Estimates from a network trained on simulations (not calculations)

Task: estimate the ML model of a learned potential result for glassy silicon scandium oxynitride (Si$_{0.73}$Sc$_{0.27}$O$_{1.288}$N$_{0.385}$).
Answer: mass density 2.79 g/cm³

Task: estimate the ML model of a learned potential result for amorphous Si41Al31La28 oxide.
Answer: mass density 3.73 g/cm³